Source of all values: a machine-learned model estimating the named method's output, not calculations or measurements. Some random noise has been added.

Modelling the interface between NiAl(110) and YOF(0001) containing chromium impurities at 4.0e14 cm⁻² (remark: this method failed a lab check: a work of adhesion's change between two substrates) with ML-estimated r²SCAN+rVV10, one finds that the relaxed work of separation (impurity left on the energetically preferred surface) is 0.83 J m⁻².
In the case of an interface holding fluorine impurities at 5.1e14 cm⁻² between Au(111) and KCl(001) (remark: this method failed a lab check: a work of adhesion's change between two substrates), the relaxed work of separation from ML-estimated r²SCAN+rVV10 is about 0.70 J m⁻².
For the separation energy per unit area (after relaxation, impurity kept on the side that minimizes the energy) for Ba(110) in contact with MoC(10-10) across an interface containing 4.7 atoms of boron per square nanometre (remark: not checked against measurements), the ML-estimated r2SCAN value is 2.6 J m⁻².
What does ML-estimated r²SCAN+rVV10 give for the separation energy per unit area (after relaxation, impurity kept on the side that minimizes the energy) of the In(101)/ZrSi2(001) interface with 6.4 carbon atoms per square nanometre (remark: this method has passed no lab check, and failed one on pairs that react)? about 1.0 J m⁻².
As for Ru(0001)/Ti-terminated PbTiO3(100) with 1.2e15 fluorine atoms per square centimetre between film and substrate (remark: not checked against measurements), the work of separation (relaxed separated slabs minus the joined interface, per unit area, with the impurity on its preferred side) with ML-estimated r2SCAN comes out at 0.87 J m⁻².
In the case of the Ag(111)/Mo5Si3(101) interface after the addition of 8.7 chlorine atoms per square nanometre (remark: not checked against measurements), the interfacial work of separation from ML-estimated r2SCAN is about 0.4 J m⁻².
Density functional theory with ML-estimated r²SCAN+rVV10 puts the relaxed separation work (lower of the values for leaving the impurity on the film or on the substrate) for the Cu(111)-on-B-terminated MgB2(10-14) interface carrying carbon at 0.39 monolayer coverage (remark: this method has passed no lab check, and failed one on pairs that react) at 1.8 J m⁻².
For WSi-terminated W5Si3(110) covered first with 0.25 ML of chromium and then with NiAl(110) (remark: not checked against measurements), we find the ML-estimated r2SCAN work of separation to be 2.89 J m⁻².
Result for the Mo(110)/B-terminated TiB2(0001) stack with nitrogen at a dose of 1.3e15 cm^-2 between the layers (remark: this method has passed no lab check, and failed one on pairs that react), ML-estimated r²SCAN+rVV10 level, relaxed film-substrate work of separation: about 2.7 J m⁻².
The relaxed adhesion energy (work per area to split the interface, minimized over which surface keeps the impurity) for Fe(110) on TiN(001) with 5.6 atoms of silicon per square nanometre where the two meet (remark: this method has passed no lab check, and failed one on pairs that react), according to ML-estimated r²SCAN+rVV10, is 2.2 J m⁻².
